According to ML-r2SCAN+rVV10, AuAl2TaSe5 [Pmmm, orthorhombic] has a formation energy of -0.70 eV per atom. According to ML-r2SCAN+D3, amorphous As40Te47Se13 (remark: a learned potential made the glass) has a formation energy of 0.10 eV/atom. According to ML-r2SCAN, Sr6CaHf(BO3)6 [Pmna] (remark: without LO-TO splitting) has a highest zone-center phonon frequency of 1386 cm⁻¹. According to ML-r2SCAN, Na5GeAs3 [P21/c, monoclinic] has a shear modulus of 16.1 GPa. At the ML-r2SCAN level, a-SiO2/a-HfO2 (oxide layer: 75% Sr + 25% Ce) (remark: a learned potential made the glass; this method failed a lab check; the HfO2 is largely crystalline) shows a threshold shift of -0.912 V. According to ML-r2SCAN, Na16V2ON8 [R-3, rhombohedral] has a mean electron effective mass of 0.52 electron masses. According to ML-r2SCAN, amorphous SiO2/HfO2 with an oxide layer of 50% Ho and 50% Sc (remark: a learned potential made the glass; this method failed a lab check; the HfO2 is largely crystalline) has a threshold shift of -0.247 V. According to ML-r2SCAN, Ni7P8 [P2/m, monoclinic] has a bulk modulus of 159 GPa. At the ML-r2SCAN+U and HSE06 level, RbBa3La4F19 [P63, hexagonal] shows a static dielectric constant of 10.7. At the ML-r2SCAN+rVV10 with HSE06 band edges level, a V2AlC (0001) contact to Sr3GeO (010) (remark: this method failed a lab check) shows an electron barrier of 0.87 eV. According to ML-r2SCAN+rVV10, monolayer PtTe2 on graphite has a unrelaxed work of separation of 0.28 J/m². According to ML-r2SCAN+rVV10, CsBaCl3 [P4/mbm, tetragonal] has a predicted band gap of 5.47 eV. According to ML-r2SCAN+U, Sr2CrSbO6 [P21/c, monoclinic] has a predicted band gap of 2.16 eV. According to ML-r2SCAN, Zr6PTe2 [P42mc, tetragonal] has a shear modulus of 50 GPa. According to ML-r2SCAN, AgBi3As6N15 [Cmmm, orthorhombic] has a shear modulus of 39.0 GPa. According to ML-OFR2, Ac3Mg3Ga6Ni10Ir2 [Pnma, orthorhombic] has a predicted band gap of 0.00 eV. At the ML-r2SCAN level, NiSr5O6 [C2/m] shows a mean lattice thermal conductivity with one isotope of each element at 300 K by the Boltzmann equation in r2SCAN of 2.53 W/(m K). At the ML-r2SCAN level, a Zr24UIrN14(20-1) slab [C2/m, monoclinic] shows a work function of 3.65 eV. According to ML-r2SCAN+rVV10, the (101) surface of Pb2TlI2F5 [P4/nmm] has a surface energy of 0.31 J/m². According to ML-r2SCAN, Sr2CrPt3As4 [P-4m2, tetragonal] has a formation energy of -0.83 eV per atom. According to ML-r2SCAN, Ni2ZnK4 [R-3m, rhombohedral] has a plasma frequency of 2.79 eV. At the ML model of a dielectric-dependent hybrid + SOC level, the La0.5Bi0.5ScO3/Sr0.5Ca0.5TiO3 interface grown on SrTiO3(001) (remark: this method failed a lab check) shows an electron barrier from the first layer into the second of -0.95 eV. According to ML-HSE06, the (10-10) surface of Nd3VAlTe7 [P63] (from the bulk band edges) (remark: 4f levels left out) has an ionization potential of 4.92 eV. According to ML-r2SCAN+rVV10, RbBiCdBr6 [P312, trigonal] has a hole mass of 9.2 m_e. According to ML-r2SCAN, a neutral Se vacancy in Sn25NiSe24 [Immm] (Se-rich) has a formation energy of 1.82 eV. According to ML-r2SCAN, the (100) surface plane of lithium metaniobate (LiNbO3) [Pnma, orthorhombic] has an ionization potential of 7.24 eV. According to ML-HSE06, amorphous Al59Ir41 oxide (remark: a learned potential made the glass) has a predicted gap with tail states of 4.03 eV. At the ML-r2SCAN with HSE06 band edges level, Cr3Ga on BAs(001) (remark: this method failed a lab check) shows an electron barrier of 1.18 eV. At the ML-HSE06 level, C14H14Cl2Zr [C2/c, monoclinic] shows a predicted band gap of 3.74 eV. At the ML-HSE06 + SOC level, In0.4375Ga0.5625As/MgS on Zn0.625Cd0.375Se(001) (remark: this method failed a lab check) shows a hole barrier from the first layer into the second of 2.34 eV. According to an ML model of a learned potential, Si-Al-O-N glass (cation ratio Si:Al = 64:36, N/(N+O) = 0.17) has a density of 2.57 g/cm³. According to ML-HSE06, SiAlSrOx glass (Si:Al:Sr = 45:29:26) (remark: a learned potential made the glass) has a predicted gap with tail states of 5.42 eV.